Estimated by a model fitted to DFT

Compound  Method  Remark  Interfacial work of separation [J m⁻²]
Fm-3m HfC(100) on P63/mmc Mg(0001)  ML-estimated r2SCAN+rVV10  -  1.5
CuPd(110)/C-ended antiperovskite-structured Ti₃AlC(111) stack  ML-estimated r2SCAN+rVV10  this method has passed no lab check, and failed one on pairs that react  3.8